ML-r²SCAN gives HgCd2Te3 in Cc, monoclinic an ε_inf of 9.3.
ML-HSE06 gives Cr on Cd's site in Cu2CdGeTe4 in I-42m (remark: further charges may be stable) a (+/0) defect level above the top of the valence band of 0.01 eV.
ML-PBEsol predicts that the (111) surface plane of Zr4AgZn in P4/mmm, tetragonal has a specific surface energy of 1.81 J m⁻².
ML-r²SCAN+rVV10 predicts that the (010) surface plane of CoRhNi3 in Cmmm, orthorhombic has a work function Φ of 4.85 eV.
ML-PBEsol gives the (311) surface of LaNbO4 in Pbcn an ionization energy of 6.81 eV.
ML-r²SCAN+rVV10 gives the (110) surface plane of chromium sulfide chloride in I41/a, tetragonal an ionization energy of 6.43 eV.
ML-r²SCAN+rVV10 predicts that the TaC(100) [Fm-3m]/TiAl(110) [P4/mmm] interface, fit 2 (remark: this method failed a lab check) has a work of separation per unit area of 2.65 J m⁻².
ML-r²SCAN+rVV10 predicts that the (100) surface plane of PbCa2LaO4 in P2/m, monoclinic has a work function Φ of 3.15 eV.
ML-r²SCAN predicts that Sc3In4GaF16 in P2/m, monoclinic has a B_0 of 26.0 GPa.
ML-r²SCAN and r²SCAN+rVV10 predicts that Cs2P3 in Fmmm, orthorhombic has an ε_inf of 4.80.
ML-r²SCAN gives V in Ni at 550 K a ΔG_seg at grain boundaries of -0.19 eV.
ML-r²SCAN gives the (102) surface plane of Ca3Sn5O7 in C2, monoclinic (from the bulk band edges) an ionization energy of 4.21 eV.
ML-r²SCAN+rVV10 predicts that amorphous P0.81La0.19O2.31 (remark: a learned potential made the glass) has an energy of formation of -2.61 eV/atom.
ML-r²SCAN predicts that Sr2CoSn2 in P21/m, monoclinic has a plasma frequency ω_p of 1.69 eV.
ML-r²SCAN+rVV10 gives Ba2Sr4GeO11 in P4/ncc an E_form of -2.52 eV/atom.
ML-r²SCAN+rVV10 gives the Ca2Sn(100) [Pnma]/AgScS2(110) [I-42d] interface (remark: this method failed a lab check) a work of separation per unit area of 1.36 J m⁻².
ML-HSE06 + spin-orbit coupling predicts that a GaAs1−xPx (x = 0.3125)/InxAl1−xAs (x = 0.75) heterostructure, (001) orientation, at the in-plane lattice constant of In0.8125Ga0.1875P (remark: this method failed a lab check) has a valence-band edge of GaAs0.6875P0.3125 above that of In0.75Al0.25As of 0.03 eV.
ML-HSE06 gives amorphous Ge0.05As0.32Te0.63 (remark: a learned potential made the glass) a predicted electronic band gap ignoring tail states of 1.32 eV.
ML-r²SCAN gives Cs2Ca3Zn6O10 in P3m1, trigonal (remark: without LO-TO splitting) a top zone-centre optical mode of 632 cm^-1.
ML-HSE06 + spin-orbit coupling gives Zn0.5Cd0.5Se/In0.25Al0.75As0.375Sb0.625 on In0.75Al0.25As(001) (remark: this method failed a lab check) a conduction-band edge of In0.25Al0.75As0.375Sb0.625 above that of Zn0.5Cd0.5Se of 0.93 eV.
ML-r²SCAN predicts that MgGaSbO5 in C2/c, monoclinic has a total (electronic + ionic) dielectric constant of 10.6.
ML-HSE06 + spin-orbit coupling predicts that a HgxZn1−xTe (x = 0.5625)/GaSb heterostructure, (001) orientation, at the in-plane lattice constant of ZnTe (remark: this method failed a lab check) has a conduction-band edge of GaSb above that of Hg0.5625Zn0.4375Te of 0.32 eV.
ML-r²SCAN+rVV10 gives the (100) surface plane of C5H10CuO6 in P21, monoclinic a specific surface energy of 0.22 J m⁻².
ML-r²SCAN with hybrid band edges predicts that a film of a-Si0.8La0.2O1.16N0.5 on 4H-SiC (remark: a learned potential made the glass; this method failed a lab check) has a conduction band offset (CBO, Si0.8La0.2O1.16N0.5 relative to 4H-SiC) of 2.10 eV.
ML-r²SCAN and r²SCAN+rVV10 gives Dy3NiAlS7 in P31c, trigonal a total (electronic + ionic) dielectric constant of 14.4.
ML-G0W0 with spin-orbit coupling predicts that Zr2MgO5 in Pmmn, orthorhombic has a predicted VBM–CBM gap of 6.26 eV.
ML-r²SCAN+rVV10 with HSE06 band edges gives Cd vacancy in Cd4TeSeO2 in I-42m (in the growth that favours it most) (remark: further charges may be stable) an energy of defect formation with the Fermi level at the gap centre of 2.25 eV.
ML-r²SCAN+U predicts that Sr2CrHfO6 in I4/mmm has a hole eff. mass of 3.6 m_e.
ML-r²SCAN with HSE06's shift predicts that amorphous B0.32La0.29Ge0.23Al0.16O1.61 (remark: a learned potential made the glass; this method failed a lab check) has a predicted Tauc band gap of 5.82 eV.
ML-r²SCAN+U predicts that the (001) surface of TiO2 in Pnma has an ionization energy of 7.99 eV.
ML-r²SCAN+U and HSE06 gives suzukiite (BaVSi2O7) a total (electronic + ionic) dielectric constant of 7.5.
ML-r²SCAN+U predicts that RaZnMn2O6 in P63/mmc, hexagonal has an E_form of -2.13 eV/atom.